Task: estimate the ML-r2SCAN+rVV10 result for the SrO2 (001)/SiC (110) [F-43m] interface (remark: this method failed a lab check).
Answer: work of interfacial separation 1.87 J/m²